Estimates, from a fitted model

ML-estimated Poisson's ratio
H2 Ni2 O5 Si1 0.28
GeH11B5O3 0.26
Cu1 In1 Rb1 Te3 0.27
AlV4CN4 0.25
Al1 Co2 Fe2 0.28
Ge0.9In0.1 0.26
PrCuTe 0.29
Ge0.92Ni4Sb10.76Sn1.24 0.28
Nb0.84Zr0.16 0.40
TaC0.792B0.198 0.23
C4 Lu5 0.26
Ge2 V1 0.18
Ge1 K2 O5 Zn2 0.32
Mn3 Ni2 O8 0.29
Ba2Er2WO8 0.29
NbHg2 0.32